Learned estimates of DFT results for possibly hypothetical materials (not first-principles results)

| compound | symmetry | functional | volume-specific absorption cross-section σ<sub>abs</sub>/V of a small sphere in H₂O (400–700 nm) [μm²/μm³] |
|---|---|---|---|
| LuGeNiPt | F-43m | ML-r²SCAN | 20.1 |
| NbNi<sub>2</sub> | P6/mmm | ML-r²SCAN | 8.32 |
| Mg<sub>2</sub>AlAs | P4/mmm | ML-r²SCAN | 12.1 |
| Ba<sub>6</sub>Au<sub>2</sub>Sr | Fmmm | ML-r2SCAN+rVV10 | 52.0 |
| TiSc<sub>2</sub>InC<sub>2</sub> | P6<sub>3</sub>/mmc | ML-r²SCAN | 17.4 |
| ScHfC | Pmmn | ML-r²SCAN | 20.7 |
| Mg<sub>8</sub>Cr<sub>4</sub>Ge | R-3m | ML-r²SCAN | 13.3 |
| Sr<sub>2</sub>Pt<sub>8</sub>Ge | Amm2 | ML-r²SCAN | 16.4 |
| GdHg<sub>2</sub>Sn | Fm-3m | ML-r²SCAN | 14.3 |
| Ta<sub>6</sub>Cr<sub>5</sub>Sn<sub>3</sub>Rh<sub>3</sub> | I-43m | ML-r²SCAN | 8.96 |
| SrAg<sub>4</sub>In<sub>2</sub>Co | Fm-3m | ML-r²SCAN | 21.0 |
| Sc<sub>6</sub>TaTi<sub>4</sub>SiN<sub>12</sub> | C2 | ML-r²SCAN | 21.4 |
| In<sub>4</sub>Ag<sub>3</sub>Se<sub>2</sub>O<sub>6</sub> | Pm | ML-r2SCAN+rVV10 | 4.66 |
| Ni<sub>12</sub>Sn<sub>12</sub>Pb<sub>3</sub>Au<sub>13</sub> | Imm2 | ML-r²SCAN | 15.7 |
| Ba<sub>2</sub>Ir<sub>3</sub>CuSn<sub>4</sub> | C2/m | ML-r²SCAN | 24.1 |
| Ba<sub>5</sub>Ga<sub>2</sub>Sn<sub>5</sub> | C2/m | ML-r²SCAN | 17.9 |